Learned estimates of DFT results for real and hypothetical materials (not calculations).

Task: estimate the ML-HSE06 with spin–orbit coupling result for In0.5625Ga0.4375As/In0.3125Al0.375Ga0.3125As on InAs0.9375P0.0625(110) (remark: this method failed a lab check).
Answer: conduction band offset Ec(In0.3125Al0.375Ga0.3125As) − Ec(In0.5625Ga0.4375As) 0.3 eV

Task: estimate the ML-HSE06 with spin–orbit coupling result for the junction between InxAl1−xN (x = 0.1875) and MgxZn1−xO (x = 0.0625) grown on Al0.4375Ga0.5625N(0001) (remark: this method failed a lab check).
Answer: conduction band offset Ec(Mg0.0625Zn0.9375O) − Ec(In0.1875Al0.8125N) -0.6 eV

Q: What does ML-HSE06 with spin–orbit coupling give for the junction between GaSb and InAs1−xPx (x = 0.875) grown on GaAs(001) (remark: this method failed a lab check)?
A: The conduction band offset Ec(InAs0.125P0.875) − Ec(GaSb) is -0.3 eV.

Q: What does ML-HSE06 with spin–orbit coupling give for the junction between Zn0.375Cd0.625S0.4375Te0.5625 and HgxCd1−xSe (x = 0.5) grown on InP(110) (remark: this method failed a lab check)?
A: The conduction band offset Ec(Hg0.5Cd0.5Se) − Ec(Zn0.375Cd0.625S0.4375Te0.5625) is -1.0 eV.

Q: What does ML-HSE06 with spin–orbit coupling give for the junction between Si and Ge1−xSnx (x = 0.09375) grown on In(110) (remark: this method failed a lab check)?
A: The conduction band offset Ec(Ge0.90625Sn0.09375) − Ec(Si) is 0.1 eV.

Q: What does ML-HSE06 with spin–orbit coupling give for In0.3125Al0.6875As0.3125Sb0.6875/InP on Al0.875Ga0.125Sb(001) (remark: this method failed a lab check)?
A: The conduction band offset Ec(InP) − Ec(In0.3125Al0.6875As0.3125Sb0.6875) is -0.8 eV.

Q: What does ML-HSE06 with spin–orbit coupling give for the junction between Zn0.8125Mg0.1875Se0.5625Te0.4375 and AlAs grown on In0.0125Al0.9875As(001) (remark: this method failed a lab check)?
A: The conduction band offset Ec(AlAs) − Ec(Zn0.8125Mg0.1875Se0.5625Te0.4375) is -0.1 eV.

Q: What does ML-HSE06 with spin–orbit coupling give for In0.375Al0.625As0.625P0.375/In0.3125Al0.6875As0.125P0.875 on GaSb(001) (remark: this method failed a lab check)?
A: The conduction band offset Ec(In0.3125Al0.6875As0.125P0.875) − Ec(In0.375Al0.625As0.625P0.375) is -0.1 eV.